Output of a DFT surrogate for known or invented materials (not simulated directly)

With ML-r2SCAN, quasi-harmonic to first order, we obtain for AlTiVO₆ [P4₂nm, no. 102] a r²SCAN orientation-averaged coefficient of linear thermal expansion at 300 K of 8.7 ppm/°C.